# Properties predicted by machine learning for real and hypothetical materials (not calculations)

With ML-DFT (r2SCAN), we obtain for GdHo3Te6 (P21/m) a speed of sound (transverse waves) of 1.80 km s⁻¹.
Calculations on LiYCo2 (Pnma, no. 62) with ML-DFT (r2SCAN) yield a speed of sound (transverse waves) of 2.40 km s⁻¹.
With ML-DFT (r2SCAN), we obtain for zinc metavanadate (Pnnm, no. 58) a speed of sound (transverse waves) of 3.48 km s⁻¹.
With ML-DFT (r2SCAN), we obtain for Dy4Ti4Zn35Ag (Pc) a speed of sound (transverse waves) of 2.56 km s⁻¹.
With ML-r2SCAN+U, we obtain for Sr2CrFeSi2O9 (I222, no. 23) a speed of sound (transverse waves) of 3.95 km s⁻¹.
With ML-DFT (r2SCAN), we obtain for Ti5Cr10O24 (C2/m) a speed of sound (transverse waves) of 4.44 km s⁻¹.
With ML-r2SCAN+rVV10, we obtain for C8H16N2O6Mo (P21/c, no. 14) a speed of sound (transverse waves) of 2.01 km s⁻¹.
Calculations on MgMnB (Pnma, no. 62) with ML-DFT (r2SCAN) yield a speed of sound (transverse waves) of 4.32 km s⁻¹.
With ML-DFT (r2SCAN), we obtain for YZnGa3 (I-4m2, no. 119) a speed of sound (transverse waves) of 2.17 km s⁻¹.
Calculations on Y2Fe3AgMg4 (P-4m2, no. 115) with ML-DFT (r2SCAN) yield a speed of sound (transverse waves) of 2.26 km s⁻¹.
Calculations on Li3Ca2Dy3Ge6Ir (Pm, no. 6) with ML-DFT (r2SCAN) yield a speed of sound (transverse waves) of 2.67 km s⁻¹.
With ML-DFT (r2SCAN), we obtain for Y2In3Cu3 (Pmmm, no. 47) a speed of sound (transverse waves) of 2.29 km s⁻¹.